For V7Cl3F2O: ML-estimated ionization energy ≈ 5.76 eV